Estimates, from a fitted model

# ML-estimated band gap [eV]
SnCuTe₂ is 0.58
Cs₃O₂Se₁₁ is 1.95
monoclinic AuBr₅O₁₄ [P2₁/c] is 2.51
Ag₂Hg₀.₉₆Cd₀.₀₄I₄ is 2.42
CdAg₂As₂S₆ is 2.02
Mg0.4Cd0.6SiP2 is 2.21
FeCs₆O₈ is 1.92
Na3La2Sb3 is 0.75
ErCa₂BaAs₃ is 0.89
Ga₀.₅₁Zn₀.₄₉P₀.₇S₀.₃ is 2.38
MnS₀.₁Se₀.₉ is 2.71
GaInCs₂Te₄ is 1.84
H₁₈C₂₈S₂O₂ is 1.90
B4GaS8 is 3.06
trigonal Sn₂ZnBa₃O₆ [P3̄m1] is 2.68
BaCs₄Se₉Sn₃ is 2.09
Ca3Ga2Cl2O5 is 4.73
GaBi(SeO3)3 is 3.99
cubic Li₀.₇₅Na₀.₂₅Br [Pm3̄m] is 7.15
CuHgBiTe3 is 0.35
ZrRb2S3 is 2.44
ScAgRb₂Br₆ is 3.30
cubic Ce₀.₉₉Gd₀.₀₁O₂ [Fm3̄m] is 3.24
MnB2TeO6 is 3.70
Cs₂AgS₀.₀₄ICl₁.₉₆ is 3.57
K₀.₀₅AlCu₀.₉₅Te₂ is 2.12
WNiMg₂O₆ is 3.14
TbRbGeS₄ is 3.13
KEuSnS4 is 1.51
Li₀.₄Cu₁.₆ZnSnS₄ is 1.58
Y₂SeO₂ is 3.69
Bi₂TlS₄Cl is 1.28